Values estimated by a neural network for known or invented materials (not first-principles results).

Formula & Theory & Remark & CBM of the second layer relative to the first layer [eV] \\
\hline
NaTa$_{0.5}$Sb$_{0.5}$O$_{3}$/Y$_{0.5}$Bi$_{0.5}$ScO$_{3}$ heterojunction grown on SrSnO$_{3}$(001) & an ML model of a dielectric-dependent hybrid + SOC & this method failed a lab check & 0.60 \\
β-In0.25Ga1.75O3/β-Al1.5Ga0.5O3 on β-InGaO3(−201) & an ML model of a dielectric-dependent hybrid + SOC & this method failed a lab check & 1.07 \\
Ca0.5Pb0.5Zr0.5Sn0.5O3/SrZr0.75Hf0.25O3 on LaScO3(001) & an ML model of a dielectric-dependent hybrid + SOC & this method failed a lab check & 0.25 \\
β-Al$_{0.25}$In$_{0.25}$Ga$_{1.5}$O$_{3}$/β-(Al$_{0.25}$Ga$_{0.75}$)$_{2}$O$_{3}$ heterojunction grown on β-Al$_{0.25}$Ga$_{1.75}$O$_{3}$(010) & an ML model of a dielectric-dependent hybrid + SOC & this method failed a lab check & 0.51 \\
YInO3/AgSbO3 on LaInO3(001) & an ML model of a dielectric-dependent hybrid + SOC & this method failed a lab check & -2.95 \\
AgTa$_{0.25}$Sb$_{0.75}$O$_{3}$/CaHfO$_{3}$ heterojunction grown on AgTa$_{0.25}$Sb$_{0.75}$O$_{3}$(001) & an ML model of a dielectric-dependent hybrid + SOC & this method failed a lab check & 3.76 \\
Ba$_{0.5}$Sr$_{0.5}$TiO$_{3}$/PbTiO$_{3}$ heterojunction grown on KTaO$_{3}$(001) & an ML model of a dielectric-dependent hybrid + SOC & this method failed a lab check & 0.00 \\
K$_{0.5}$Ag$_{0.5}$TaO$_{3}$/Sr$_{0.5}$Ca$_{0.5}$Sn$_{0.25}$Ti$_{0.75}$O$_{3}$ heterojunction grown on KTaO$_{3}$(001) & an ML model of a dielectric-dependent hybrid + SOC & this method failed a lab check & 0.10 \\